Estimates, from a fitted model

For each compound: ML-estimated elastic constant C11 [gigapascals]; ML-estimated modulus of compression [GPa]
YCoAl (P-62m, No. 189) 137 90
Ti<sub>0.59</sub>Ni<sub>1.41</sub> 263 180
ordered Si<sub>0.875</sub>Ge<sub>0.125</sub> 153 90
I<sub>3</sub>O<sub>9</sub>Tm (R-3, No. 148) 70 41
SrCu<sub>6</sub>Ge<sub>3</sub>Se<sub>10</sub> 83 51
Sc<sub>0.946</sub>Fe<sub>3.934</sub>Al<sub>7.6</sub>Co<sub>0.4</sub> 254 130
CdCoF<sub>3</sub> 154 90
Ta<sub>0.9</sub>Zr<sub>0.1</sub> 249 180